{"compound": "LaY3Mn4Ga3Fe2", "space_group": "Pm", "method": "ML-r2SCAN", "ωp [eV]": 1.46}